Estimated by a model fitted to DFT

Q: What does ML-predicted HSE06 give for substitutional Be on the In sublattice next to Te at an O site in bixbyite In2O3 (remark: shallow levels aren't counted)?
A: The E_C − ε(+3/+1) is 1.13 eV.

Q: What does ML-predicted HSE06 give for a Ge_Ga substitution paired with scandium substituting for gallium in β-Ga2O3?
A: The Fermi-level-dependent binding energy at the host's own trapped hole's level is 0.04 eV.

Q: What does ML-estimated HSE06 give for a Co interstitial beside Ba on the In site in zinc-blende InP (remark: shallow levels aren't counted)?
A: The +1/0 thermodynamic level (from VBM) is 0.59 eV.

Q: What does ML-HSE06 give for an In_Hf substitution paired with a Ni atom at an interstitial site in o-HfO2 (space group Pca21)?
A: The binding energy (positive if they attract) (In_Hf(-1) + Ni_i(-2) → In_Hf–Ni_i(-3)) is 0.2 eV.

Q: What does surrogate HSE give for a complex of As at a substitutional site and the vanadium interstitial in diamond cubic Si (space group Fd-3m) (remark: shallow levels aren't counted)?
A: The E(2+/1+) - E_VBM is 0.54 eV.

Q: What does ML-HSE06 give for Ga on the N sublattice with one Cd atom in place of a host Ga atom as its nearest neighbour in wurtzite GaN (remark: shallow levels aren't counted)?
A: The ε(+3/+1) − E_V is 1.44 eV.

Q: What does estimated HSE06 give for Sc on Si's site next to interstitial Fe in low quartz (SiO2)?
A: The binding energy with the Fermi level at the conduction band's bottom is 0.4 eV.

Task: estimate the ML-predicted HSE06 result for Be at a site normally held by In in the first coordination shell of a vacant In site in crystalline InGaZnO4, with Ga and Zn ordered in rows (remark: shallow levels aren't counted).
Answer: transition level above valence band (0/-1) 1.26 eV

Q: What does ML-HSE06 give for substitutional F on the C site with the F_Si substitutional defect as its nearest neighbour in 4H-SiC (remark: shallow levels aren't counted)?
A: The +3/+2 thermodynamic level (from VBM) is 0.39 eV.

Task: estimate the ML-estimated HSE06 result for the As_O-Cl_O pair in monoclinic ZrO2 (space group P21/c).
Answer: binding energy (Fermi level at mid-gap) 0.57 eV

Q: What does ML-estimated HSE06 hybrid DFT give for interstitial C next to interstitial vanadium (V, which isn't a vacancy) in hexagonal La2O3 (space group P-3m1) (remark: shallow levels aren't counted)?
A: The E_c − ε(2-/-) is 0.67 eV.

Q: What does ML-r2SCAN give for the Hf_Ti–V_Ti complex in TiN (rock-salt)?
A: The long-range migration barrier is 4.51 eV.

Q: What does ML-predicted HSE06 give for N substituting for O beside an In_Al substitution in α-Al2O3 (space group R-3c)?
A: The fixed-charge binding energy for In_Al(0) + N_O(0) → In_Al–N_O(0) is 0.15 eV.

Task: estimate the surrogate HSE06 result for a nearest-neighbor pair of a Na_i interstitial and a vacant silicon site in HfSiO4 (space group I41/amd).
Answer: binding energy (positive if they attract) (v_Si(-1) + Na_i(+1) → v_Si–Na_i(0)) 2.73 eV

Task: estimate the surrogate HSE06 result for Zr on Sc's site next to interstitial Cr in cubic Sc2O3 (space group Ia-3) (remark: shallow levels aren't counted).
Answer: transition level above valence band (0/-1) 4.97 eV

Q: What does ML-HSE06 give for the Sn-on-Al substitution immediately neighbouring the F-on-O substitution in rhombohedral LaAlO3 (remark: shallow levels aren't counted)?
A: The location of ε(+2/+1) above the valence band edge is 4.58 eV.

Q: What does surrogate HSE06 give for a single Al atom replacing B as a nearest neighbour of the Nb_B substitutional defect in cubic BN (remark: shallow levels aren't counted)?
A: The E_C − ε(-1/-2) is 0.18 eV.

Task: estimate the ML-predicted HSE06 result for one F atom in place of a host O atom paired with one La atom in place of a host Zn atom at nearest-neighbour distance in wurtzite ZnO (remark: shallow levels aren't counted).
Answer: position of the +2/0 level above the VBM 2.5 eV

Task: estimate the ML-predicted HSE06 result for a nearest-neighbor pair of a Na interstitial and B on the Mg site in MgO (space group Fm-3m) (remark: shallow levels aren't counted).
Answer: ε(+2/+1) referenced to the valence band edge 5.22 eV

Q: What does surrogate HSE06 give for the H interstitial adjacent to a single Nb atom replacing Si in orthorhombic Si2N2O?
A: The complex binding energy with E_F at the valence band's top is -0.46 eV.

Task: estimate the ML-estimated HSE06 result for B on the Ti site paired with W in place of one Sr atom in antiferrodistortive SrTiO3 (remark: shallow levels aren't counted).
Answer: energy of the +5/+3 transition above the valence band top 0.34 eV

Q: What does ML-predicted HSE06 give for an extra, interstitial C atom paired with a Cu interstitial in cubic diamond (C)?
A: The fixed-charge binding energy for C_i(0) + Cu_i(0) → C_i–Cu_i(0) is 3.78 eV.

Q: What does ML-predicted HSE06 give for a single Ag atom replacing Hf directly beside La occupying one Hf site in HfZrO4 (space group Pc) (an ordered alloy)?
A: The energy lowering upon pairing, Ag_Hf(0) + La_Hf(+1) → Ag_Hf–La_Hf(+1) is 0.93 eV.

Task: estimate the estimated HSE06 result for Au_i [-1] in zinc-blende GaP.
Answer: hopping barrier for long-range diffusion 0.83 eV